BaZrO<sub>3</sub>(100)/AgGaS<sub>2</sub>(101) interface
functional: ML-r2SCAN+rVV10
remark: this method failed a lab check
work of separation W<sub>sep</sub>: 0.9 J m⁻²

MgLaGaTeO<sub>6</sub> [Pc]
functional: ML-r2SCAN+U
enthalpy of formation: -2.4 eV atom⁻¹

CsAu(SO4)2 [P-3], at 300 K
functional: ML-r2SCAN+U
lattice thermal conductivity without isotope scattering: 1.3 W/(m K)

AgCdAlS<sub>3</sub> [C222<sub>1</sub>], (021) surface
functional: ML-r²SCAN
E<sub>surf</sub>: 0.5 J m⁻²